Estimates for ideal, clean interfaces

P-3m1 Ta2C(0001) on Fddd TiGe2(111) by ML-estimated r2SCAN+rVV10 -> interface separation energy 3.81 J/m²
cubic ScAuSn(110)/monoclinic BiO$_2$(11$\bar{1}$) stack by ML-estimated r2SCAN+rVV10 -> interface separation energy 3.19 J/m²
tetragonal MnGa(001)/face-centered cubic Ac(111) stack by ML-estimated r2SCAN+rVV10 -> interface separation energy 2.31 J/m²
orthorhombic IrSi(101)/tetragonal BaAl$_2$Te$_4$(100) stack by ML-estimated r2SCAN+rVV10 (remark: this method failed a lab check: work of separation) -> interface separation energy 0.69 J/m²
trigonal SrMg$_2$Bi$_2$(10$\bar{1}$1)/hexagonal BeO(11$\bar{2}$0) stack by ML-estimated r2SCAN+rVV10 -> interface separation energy 0.45 J/m²
cubic CeO$_2$(111)/tetragonal Ca$_4$Sb$_2$O(001) stack by ML-estimated r2SCAN+rVV10 -> interface separation energy 0.95 J/m²
B1 LaBi(100)/rhombohedral ScCl$_3$(0001) stack by ML-estimated r2SCAN+rVV10 (remark: this method failed a lab check: work of separation) -> interface separation energy 0.24 J/m²
TaN(11$\bar{2}$0) [P$\bar{6}$m2]/t-ZrO$_2$(001) stack by ML-estimated r2SCAN+rVV10 (remark: this method failed a lab check: work of separation) -> interface separation energy 2.16 J/m²
Pnma ZrGe(010) on Fm-3m ScB12(110) by ML-estimated r2SCAN+rVV10 -> interface separation energy 3.29 J/m²
hexagonal Zr$_5$Al$_3$C(10$\bar{1}$0)/cubic Co$_2$MnGa(110) stack by ML-estimated r2SCAN+rVV10 -> interface separation energy 3.7 J/m²
face-centered cubic Au(111)/trigonal Ti$_6$O(0001) stack by ML-estimated r2SCAN+rVV10 -> interface separation energy 4.66 J/m²
cubic ZrRh$_3$(111)/hexagonal BeO(0001)A stack by ML-estimated r2SCAN+rVV10 (remark: this method failed a lab check: work of separation) -> interface separation energy 2.04 J/m²
tetragonal Ta$_5$Si$_3$(110)/hexagonal Na$_3$P(0001) stack by ML-estimated r2SCAN+rVV10 (remark: this method failed a lab check: work of separation) -> interface separation energy 1.76 J/m²
Na(110) on BaSO$_4$(100) by ML-estimated r2SCAN+rVV10 (remark: this method failed a lab check: a work of adhesion's change between two substrates) -> work of interfacial separation per unit area 0.69 J/m²
tetragonal Hf$_2$Si(101)/tetragonal TaMoN(001) stack by ML-estimated r2SCAN+rVV10 -> interface separation energy 2.15 J/m²
monoclinic SrBi$_2$O$_4$(100)/tetragonal BaTiO$_3$(210) stack by ML-estimated r2SCAN+rVV10 -> interface separation energy 0.65 J/m²
hexagonal Ru(10$\bar{1}$1)/tetragonal AuI(001) stack by ML-estimated r2SCAN+rVV10 (remark: this method failed a lab check: work of separation) -> interface separation energy 1.29 J/m²
hexagonal Co(10$\bar{1}$0)/mullite-type Bi$_2$Al$_4$O$_9$(100) stack by ML-estimated r2SCAN+rVV10 (remark: this method failed a lab check: work of separation) -> interface separation energy 0.56 J/m²
C2/m TiO(201) on P4/nmm LaCuOSe(100) by ML-estimated r2SCAN+rVV10 (remark: this method failed a lab check: work of separation) -> interface separation energy 1.97 J/m²
W5Si3-type V$_5$Si$_3$(100)/rutile-type IrO$_2$(110) stack by ML-estimated r2SCAN+rVV10 -> interface separation energy 5.32 J/m²
Cmcm VB(010) on Fdd2 Ba3P4(010) by ML-estimated r2SCAN+rVV10 (remark: this method failed a lab check: work of separation) -> interface separation energy 2.56 J/m²
trigonal Ag$_2$F(10$\bar{1}$0)/cubic ZnSe(110) stack by ML-estimated r2SCAN+rVV10 (remark: this method failed a lab check: work of separation) -> interface separation energy 1.15 J/m²
tetragonal Mo$_2$B(001)/face-centered cubic Rh(100) stack by ML-estimated r2SCAN+rVV10 -> interface separation energy 6.28 J/m²
P63/mmc Be(0001) on P-3m1 Ba5Ta4O15(0001) by ML-estimated r2SCAN+rVV10 (remark: this method failed a lab check: work of separation) -> interface separation energy 0.45 J/m²
defect chalcopyrite ZnIn$_2$Se$_4$(100)/rhombohedral ZnPdF$_6$(01$\bar{1}$2) stack by ML-estimated r2SCAN+rVV10 -> interface separation energy 0.52 J/m²
tetragonal AlGaAs$_2$(100) [zincblende (110)]/trigonal Se(10$\bar{1}$0) stack by ML-estimated r2SCAN+rVV10 -> interface separation energy 0.55 J/m²
face-centered cubic Pd(111)/orthorhombic Ba$_2$ZnAs$_2$(110) stack by ML-estimated r2SCAN+rVV10 (remark: this method failed a lab check: work of separation) -> interface separation energy 1.59 J/m²
hexagonal NiAs(10$\bar{1}$1)/hexagonal TiB$_2$(0001) stack by ML-estimated r2SCAN+rVV10 -> interface separation energy 4.82 J/m²
cubic SrPd$_2$(110)/cubic LaSn$_3$(110) stack by ML-estimated r2SCAN+rVV10 -> interface separation energy 2.28 J/m²
Ba(110) on YVO$_4$(110) by ML-estimated r2SCAN+rVV10 (remark: this method failed a lab check: a work of adhesion's change between two substrates) -> work of interfacial separation per unit area 1.09 J/m²
Pt$_3$Sn(111) on LaScO$_3$(010) by ML-estimated r2SCAN+rVV10 (remark: this method failed a lab check: a work of adhesion's change between two substrates) -> work of interfacial separation per unit area 1.49 J/m²
Pm-3m TiIr3(110) on P4/mmm NbIr(101) by ML-estimated r2SCAN+rVV10 -> interface separation energy 4.99 J/m²